{"compound": "Fd-3m LaRu2(111) on P63/mmc BN(0001)", "method": "ML-r2SCAN+rVV10", "remark": "this method failed a lab check", "work per unit area to separate the interface into two free surfaces [J m-2]": 0.52}
{"compound": "SnPd7S8(10-1) slab", "space_group": "Pm, no. 6", "method": "ML-BEEF-vdW, on RPBE's structures", "BEEF-vdW adsorption energy of OH [eV]": 0.38}
{"compound": "Sr3PbO4", "space_group": "R3m", "system": "(0001) surface, from the bulk band edges", "method": "ML-r2SCAN", "ionization potential (IP) [eV]": 4.04}
{"compound": "SrCe2O4(131) slab", "space_group": "Cmcm, no. 63", "method": "ML-r2SCAN", "surface formation energy [J m-2]": 0.84}
{"compound": "YPO4(110) slab", "space_group": "I41/amd, no. 141", "system": "from the bulk band edges", "method": "ML-r2SCAN", "ionization potential (IP) [eV]": 8.18}
{"compound": "a-Hf0.81Al0.19OxNy (N/(N+O) = 0.17)", "method": "ML-r2SCAN", "remark": "a learned potential made the glass", "ε_s": 19.2}
{"compound": "a-Zn0.63In0.27Ga0.1O1.185", "method": "ML-r2SCAN", "remark": "a learned potential made the glass", "ε_s": 13.6}
{"compound": "Zr3VCo2Zn2Ga", "space_group": "Amm2, no. 38", "method": "ML-r2SCAN", "formation energy [eV atom⁻¹]": -0.31}
{"compound": "Ta3Os/a-HfO2, interfacial oxygen 4.5 nm⁻²", "method": "ML-r2SCAN", "remark": "a learned potential made the glass", "unrelaxed W_ad [J m-2]": 3.57}
{"compound": "MgNb12WO33", "space_group": "Pmmm, no. 47", "method": "ML-r2SCAN", "predicted bandgap [eV]": 0.00}
{"compound": "Mg4Au2AgIn", "space_group": "R-3m", "method": "ML-r2SCAN", "formation energy [eV atom⁻¹]": -0.38}
{"compound": "In0.3125Ga0.6875As0.9375Sb0.0625/Al0.625Ga0.375As0.8125P0.1875 on GaAs(110)", "method": "ML-HSE06 with spin–orbit coupling", "remark": "this method failed a lab check", "valence-band offset (In0.3125Ga0.6875As0.9375Sb0.0625 minus Al0.625Ga0.375As0.8125P0.1875) [eV]": 0.70}
{"compound": "Mg3Ni2Ag", "space_group": "P4/mmm", "method": "ML-r2SCAN", "predicted bandgap [eV]": 0.00}
{"compound": "InS2", "space_group": "P21/c, no. 14", "system": "P_S, in the growth that favours it most", "method": "ML-r2SCAN+rVV10 with HSE06 band edges", "remark": "further charges may be stable", "defect formation enthalpy with the Fermi energy at midgap [eV]": 1.14}
{"compound": "monolayer MoSe2 on TaC(100)", "method": "ML-r2SCAN+rVV10", "work per unit area to rigidly separate the interface [J m-2]": 0.72}
{"compound": "a-Ge28Sb23Te49", "method": "ML-HSE06", "remark": "a learned potential made the glass", "predicted band gap excluding tail states [eV]": 1.18}